ML estimates for real and hypothetical materials (not calculations)

[ML-r2SCAN with HSE06 band edges] Ga₂CS (P-4m2), point defect Pd_Ga (remark: further charges may be stable): transition level above valence band (+1/0) = 0.6 eV
[ML-r²SCAN] ZrH contact on Ge(111): interface energy = -0.4 J/m²
[ML-r2SCAN+D3] amorphous As33Ge13Se49S5 (remark: a learned potential made the glass): predicted gap without tail states = 1.7 eV
[ML-r2SCAN+U] Bi₅TlTi₃O₁₅ (P2₁): mean electron effective mass = 1.1 m_e
[ML-r2SCAN+rVV10] Ru₂VBi (311) (Fm-3m): work function = 4.1 eV
[ML-r²SCAN] Mg5In4Ga (P4/mmm): plasma frequency = 9.0 eV
[an ML model of the study of adsorption in HSE06 (starting from r2SCAN's structures)] In3AlN4 (Pmn21), (210) surface: adsorption energy of O by HSE06 = 1.8 eV
[ML-r2SCAN, quasi-harmonic to first order] LuCuO₂ (R-3m): mean linear thermal expansion at 300 K by r2SCAN = 2 10⁻⁶/K
[ML-r2SCAN+rVV10] orthorhombic Cr₃C₂(100)/monoclinic TiS₃(001) interface (remark: this method failed a lab check): work of separation = 2.9 J/m²
[ML-r²SCAN] Zr₃In contact on InP(110): interface energy = -0.9 J/m²
[ML-r2SCAN+rVV10] AgSe₆Br₂ (P-1): plasma frequency = 1.3 eV
[ML-r²SCAN] CoPt₆Ga (P4/mmm): plasma frequency = 4.6 eV